# Values estimated by a neural network for possibly hypothetical materials

## monoclinic ZnGa3SnN5 (P2_1)
ML-r²SCAN results
estimated bandgap energy: 1.35 eV

## HfCr(BO3)2 (R-3), (01-12) surface
an ML model of the study of adsorption in HSE06+D4 (starting from r2SCAN's structures) results
E_ads of CO (HSE06+D4): -0.83 eV

## amorphous Mg26Sb15S17Te42
ML-r2SCAN+rVV10 results
remark: a learned potential made the glass
formation energy: -0.55 eV/atom

## Ba4Al8CoIr10Pt3 (C2)
ML-r²SCAN results
Drude plasma energy ħΩ_p: 2.18 eV

## orthorhombic CsGe3NbO9 (Pnma)
ML-r²SCAN results
ε(0): 9.5

## Bi2WO6 (Cmce)
ML-r2SCAN, quasi-harmonic to first order results
direction-averaged linear expansion coefficient αL(300 K) computed with the r2SCAN functional: 9.8 ×10⁻⁶ K⁻¹

## GaAs0.125P0.875/In0.25Al0.75As0.5Sb0.5 on GaAs(001)
ML-HSE06 with spin–orbit coupling results
remark: this method failed a lab check
CBO (In0.25Al0.75As0.5Sb0.5 relative to GaAs0.125P0.875): -0.03 eV

## orthorhombic Ag2SnTeS2 (Imm2)
ML-r2SCAN and r2SCAN+rVV10 results
optical permittivity ε_opt: 9.3

## orthorhombic BaCuScS3 (Cmcm), substitutional F impurity at the S site
ML-r2SCAN with HSE06 band edges results
remark: further charges may be stable
(+1/0) donor level above the valence band: 1.73 eV

## orthorhombic Hf3Sn4 (Immm), (015) face
ML-r²SCAN results
work function Φ: 4.25 eV

## orthorhombic InGaAs2 (Pna2_1), (100) face, from the bulk band edges
ML-r²SCAN results
E_vac − E_VBM: 5.06 eV

## La5Mg6Sc4Pt15 (P6/mmm)
ML-r²SCAN results
Drude plasma energy ħΩ_p: 3.05 eV

## triclinic CoPdSb4 (P1)
ML-r²SCAN results
ρ(300 K): 43.4 uOhm cm

## Mg3AlCo4B2 (P4/m)
ML-r²SCAN results
ρ(300 K): 22.3 uOhm cm

## orthorhombic Cs4CeO4 (Cmcm)
ML-r²SCAN results
me*: 13.4 mₑ

## orthorhombic CePd2Al (Pnma)
ML-r²SCAN results
E_f: -0.86 eV/atom

## cubic Rh2Ge (Fm-3m), (110) face
ML-r²SCAN results
work function Φ: 4.77 eV

## crystalline Ga/HfSiO4 gate stack, with 7 O/nm² at the interface
ML-r²SCAN results
remark: a learned potential made the glass
W_sep (unrelaxed): 1.89 J/m^2

## monoclinic Co10Si12Ir3Pt6 (Cm)
ML-r²SCAN results
E_f: -0.50 eV/atom

## amorphous Ga62Y23Sc15 oxynitride with 23% N
ML-HSE06 results
remark: a learned potential made the glass
estimated bandgap energy with band tails included: 3.64 eV

## monoclinic Sc2Pd5Bi3 (C2/c)
ML-r²SCAN results
E_f: -0.58 eV/atom

## trigonal NaPd2S3 (P-3m1), antisite Na on the S sublattice
ML-r2SCAN+rVV10 with HSE06 band edges results
remark: further charges may be stable
(0/-1) acceptor level above the valence band: 1.16 eV

## hexagonal Na3Ca5Ti6CuBi8 (P6/mmm)
ML-r²SCAN results
Drude plasma energy ħΩ_p: 1.18 eV

## triclinic La8Sc8SbAsS20Br2 (P1)
ML-r²SCAN results
E_f: -2.25 eV/atom